These calculated values have been blurred a little, so none is exact

approximate HSE06 hybrid DFT run on AlN, complex of a substitutional silicon impurity at the aluminum site and a substitutional titanium impurity at the aluminum site finished: charge-state transition level (2+/1+) referenced to the VBM = 3.03 eV
approximate HSE06 hybrid DFT run on MgO (space group Fm-3m), Ti on Mg's site next to a vacancy of Mg finished: charge-state transition level (0/1−) referenced to the VBM = 4.3 eV
approximate HSE06 hybrid DFT run on 4H-SiC (space group P63mc), interstitial F next to interstitial O finished: complex binding energy for F_i• + O_i× -> (F_i-O_i)• (positive = bound) = 2.02 eV
approximate r2SCAN meta-GGA run on ZnSe (space group F-43m), Cl migration by the vacancy mechanism, zinc-blende, on Se's site, paired with a vacancy of Se, charge +1 finished: 3D migration barrier = 2.28 eV
approximate HSE06 hybrid DFT run on theta-Al2O3, complex of a substitutional nitrogen impurity at the oxygen site and a substitutional silicon impurity at the aluminum site finished: complex binding energy for N_O× + Si_Al• -> (N_O-Si_Al)• (positive = bound) = 0.32 eV
approximate HSE06 hybrid DFT run on 2H-Se2W, complex of a substitutional chlorine impurity at the selenium site and a substitutional chlorine impurity at the selenium site finished: complex binding energy for Cl_Se× + Cl_Se× -> (Cl_Se-Cl_Se)× (positive = bound) = 0.36 eV
approximate HSE06 hybrid DFT run on HfO4Zr (space group Pc), complex of a substitutional magnesium impurity at the hafnium site and a substitutional yttrium impurity at the hafnium site, an ordered alloy (remark: Mg_Hf–Y_Hf can rearrange into a lower defect; the host may rearrange around Mg_Hf(+1); a lower state of Mg_Hf(+1) may be missing) finished: complex binding energy for Mg_Hf• + Y_Hf′ -> (Mg_Hf-Y_Hf)× (positive = bound) = 0.99 eV
approximate HSE06 hybrid DFT run on AsGa, complex of a substitutional indium impurity at the gallium site and a substitutional silicon impurity at the arsenic site (remark: In_Ga–Si_As(0) may not be converged) finished: complex binding energy for neutral pair from neutral constituents (positive = bound) = 0.11 eV
approximate HSE06 hybrid DFT run on BN (space group F-43m), complex of hydrogen in an interstitial position and hydrogen in an interstitial position finished: complex binding energy for H_i• + H_i• -> (H_i-H_i)•• (positive = bound) = -0.12 eV
approximate HSE06 hybrid DFT run on 2H-MoS2 (space group P6_3/mmc), complex of a substitutional selenium impurity at the sulfur site and the molybdenum vacancy finished: complex binding energy for Se_S× + V_Mo′′ -> (Se_S-V_Mo)′′ (positive = bound) = 0.79 eV
approximate HSE06 hybrid DFT run on cubic O3Sc2, complex of a substitutional nitrogen impurity at the oxygen site and the oxygen vacancy finished: complex binding energy for Fermi level at the conduction band minimum (positive = bound) = 0.07 eV
approximate HSE06 hybrid DFT run on alpha-quartz O2Si, complex of a substitutional germanium impurity at the silicon site and a substitutional sulfur impurity at the oxygen site (remark: the host may rearrange around Ge_Si–S_O(-2)) finished: complex binding energy for Fermi level at the conduction band minimum (positive = bound) = 2.03 eV
approximate HSE06 hybrid DFT run on GaN, complex of a substitutional indium impurity at the gallium site and lithium in an interstitial position finished: complex binding energy for Fermi level at the conduction band minimum (positive = bound) = -0.25 eV
approximate HSE06 hybrid DFT run on GaInO4Zn (space group P2/m), complex of a substitutional tin impurity at the gallium site and hydrogen in an interstitial position, an ordered alloy finished: complex binding energy for neutral pair from neutral constituents (positive = bound) = -0.1 eV
approximate HSE06 hybrid DFT run on cubic AsB, complex of the arsenic vacancy and the boron vacancy (remark: v_As–v_B(-1) can rearrange into a lower defect; v_As–v_B can rearrange into a lower defect) finished: charge-state transition level (0/1−) referenced to the VBM = 1.16 eV
approximate HSE06 hybrid DFT run on monoclinic Ga2O3, complex of a substitutional lithium impurity at the gallium site and hydrogen in an interstitial position finished: complex binding energy for Li_Ga′′ + H_i• -> (Li_Ga-H_i)′ (positive = bound) = 1.75 eV
approximate HSE06 hybrid DFT run on rutile GeO2, complex of a substitutional arsenic impurity at the germanium site and a substitutional arsenic impurity at the germanium site finished: charge-state transition level (2+/0) under the CBM = 0.56 eV
approximate HSE06 hybrid DFT run on bixbyite In2O3 (space group Ia-3), C on O's site next to a vacancy of O (remark: C_O–v_O(+8) may not be converged; C_O–v_O(+6) may not be converged; the host may rearrange around C_O–v_O(+8)) finished: charge-state transition level (8+/6+) under the CBM = 1.76 eV
approximate HSE06 hybrid DFT run on cubic O3Y2 (space group Ia-3), complex of a substitutional hafnium impurity at the yttrium site and a substitutional hafnium impurity at the yttrium site (remark: at or just beyond a band edge in HSE06) finished: charge-state transition level (1−/2−) referenced to the VBM = 5.59 eV
approximate HSE06 hybrid DFT run on zinc-blende AlAs (space group F-43m), C on As's site next to C on As's site (remark: at or just beyond a band edge in HSE06) finished: charge-state transition level (1−/2−) referenced to the VBM = -0.18 eV
approximate HSE06 hybrid DFT run on monoclinic O2Zr (space group P2_1/c), complex of a substitutional silicon impurity at the zirconium site and a substitutional titanium impurity at the zirconium site finished: complex binding energy for Si_Zr• + Ti_Zr× -> (Si_Zr-Ti_Zr)• (positive = bound) = 0.22 eV
approximate HSE06 hybrid DFT run on tetragonal O3SrTi, complex of hydrogen in an interstitial position and hydrogen in an interstitial position (remark: sensitive to the host's soft mode; the perfect host can distort, which the reference lacks; at or just beyond a band edge in HSE06) finished: charge-state transition level (2+/0) under the CBM = 0.58 eV
approximate HSE06 hybrid DFT run on monoclinic HfO2 (space group P2_1/c), complex of a substitutional zirconium impurity at the hafnium site and the oxygen vacancy finished: charge-state transition level (1+/0) referenced to the VBM = 4 eV
approximate r2SCAN meta-GGA run on La2O3 (space group P-3m1), Ge migration by the interstitial mechanism, hexagonal, charge +4 (remark: The lowest form's or the saddle's largest moves, in the smaller cell and then in HSE06, add up to over 0.8 Å, so HSE06's value is less sure) finished: (0 0 1) in-plane migration barrier = 2.17 eV